Estimates from a network trained on simulations for materials that may not exist (not first-principles results).

Q: What does ML-DFT-HSE06 give for Tl3NbS4 (I-43m)?
A: The clamped-ion dielectric permittivity ε(∞) is 6.33.

Task: estimate the ML-DFT-r2SCAN result for Mg<sub>3</sub>AcSb<sub>3</sub> (#88).
Answer: r2SCAN electronic dielectric constant 11.2

Task: estimate the ML-DFT-HSE06 result for In<sub>2</sub>MnO<sub>5</sub> (#62).
Answer: clamped-ion dielectric permittivity ε(∞) 5.50

Task: estimate the ML-r2SCAN and r2SCAN+rVV10 result for Ca<sub>2</sub>GeS<sub>4</sub> (#62).
Answer: clamped-ion dielectric permittivity ε(∞) 4.31

Q: What does ML-r2SCAN+U and HSE06 give for CaSiO<sub>3</sub> (#62)?
A: The clamped-ion dielectric permittivity ε(∞) is 3.39.

Task: estimate the ML-DFT-r2SCAN result for Pb2IClF2 (Pc).
Answer: clamped-ion dielectric permittivity ε(∞) 4.69

Q: What does ML-DFT-HSE06 give for Ga<sub>2</sub>Si<sub>2</sub>O<sub>7</sub> (#14)?
A: The clamped-ion dielectric permittivity ε(∞) is 2.92.

Task: estimate the ML-DFT-r2SCAN result for Nb<sub>2</sub>O<sub>5</sub> (#43).
Answer: clamped-ion dielectric permittivity ε(∞) 5.19

Task: estimate the ML-r2SCAN and r2SCAN+rVV10 result for ScGeTe<sub>3</sub> (#162).
Answer: clamped-ion dielectric permittivity ε(∞) 10.5

Task: estimate the ML-HSE06, on the structure from r2SCAN+U result for FeMgCa<sub>3</sub>NaSi<sub>4</sub>O<sub>14</sub> (#1).
Answer: clamped-ion dielectric permittivity ε(∞) 2.80

Q: What does ML-DFT-HSE06 give for Y<sub>4</sub>AlPtO<sub>8</sub> (#216)?
A: The clamped-ion dielectric permittivity ε(∞) is 4.62.

Q: What does ML-r2SCAN and r2SCAN+rVV10 give for UBi<sub>2</sub>Rb<sub>2</sub>S<sub>6</sub> (#12)?
A: The clamped-ion dielectric permittivity ε(∞) is 5.56.

Q: What does ML-DFT-HSE06 give for CuKF<sub>3</sub> (#19)?
A: The clamped-ion dielectric permittivity ε(∞) is 2.24.

Q: What does ML-DFT-r2SCAN give for ZrCaN<sub>2</sub> (#166)?
A: The r2SCAN electronic dielectric constant is 8.5.

Task: estimate the ML-DFT-r2SCAN result for InGeO (#12).
Answer: clamped-ion dielectric permittivity ε(∞) 9.8

Q: What does ML-DFT-r2SCAN give for Ni<sub>3</sub>LiNaO<sub>4</sub> (#12)?
A: The r2SCAN electronic dielectric constant is 4.90.